Surrogate-model predictions

We ran ML-predicted r²SCAN+rVV10 on rhombohedral NaBiO3(0001) grown on layered perovskite Ca3Ti2O7(110) and found that its work of separation is 0.68 J/m².
When R-3m Bi3Se4(0001) on I-42d CuPN2(110) is calculated with ML-predicted r²SCAN+rVV10 (remark: this method failed a lab check: work of separation), the work of separation is 0.51 J/m².
We ran ML-predicted r²SCAN+rVV10 on stannite-type Cu2CdSnTe4(101) grown on cubic ScNiBi(110) and found that its work of separation is 1.46 J/m².
We ran ML-predicted r²SCAN+rVV10 on rhombohedral Bi(0001) grown on hexagonal AlN(0001)B (remark: this method failed a lab check: work of separation) and found that its work of separation is 0.82 J/m².
We ran ML-predicted r²SCAN+rVV10 on orthorhombic CsCuO(100) grown on Nowotny–Juza LiZnN(110) and found that its work of separation is 0.84 J/m².
When Pm-3m Ca3SnO(100) on P21/c La2SiO5(10-1) is calculated with ML-predicted r²SCAN+rVV10, the work of separation is 0.83 J/m².
When CuZn(110) bonded to La-terminated La2SiO5(010) is calculated with ML-predicted r²SCAN+rVV10 (remark: this method failed a lab check: a work of adhesion's change between two substrates), the work of separation is 0.88 J/m².
When fcc Cu(110) grown on B2 TmTl(110) is calculated with ML-predicted r²SCAN+rVV10, the work of separation is 2.85 J/m².
When P-6m2 LiPd(0001) on P42/mnm GeO2(100) is calculated with ML-predicted r²SCAN+rVV10 (remark: this method failed a lab check: work of separation), the work of separation is 2.99 J/m².
When tetragonal MnGa(001) grown on orthorhombic Ge2ON2(100) is calculated with ML-predicted r²SCAN+rVV10 (remark: this method failed a lab check: work of separation), the work of separation is 2.89 J/m².
When monoclinic HfS3(001) grown on orthorhombic ZnSiN2(010) is calculated with ML-predicted r²SCAN+rVV10, the work of separation is 0.37 J/m².
When Sc(0001) bonded to Ta2B(101) is calculated with ML-predicted r²SCAN+rVV10 (remark: this method has passed no lab check, and failed one on pairs that react), the work of separation is 3.9 J/m².
We ran ML-predicted r²SCAN+rVV10 on tetragonal NbAs(101) grown on tetragonal CoPt(101) and found that its work of separation is 3.15 J/m².
We ran ML-predicted r²SCAN+rVV10 on Fm-3m HoN(100) on P42/mnm MgF2(100) and found that its work of separation is 0.5 J/m².
We ran ML-predicted r²SCAN+rVV10 on Fm-3m Ni(110) on Fm-3m Cu(111) and found that its work of separation is 3.48 J/m².
When hexagonal Be(0001) grown on monoclinic V2Se9(110) is calculated with ML-predicted r²SCAN+rVV10 (remark: this method failed a lab check: work of separation), the work of separation is 1.05 J/m².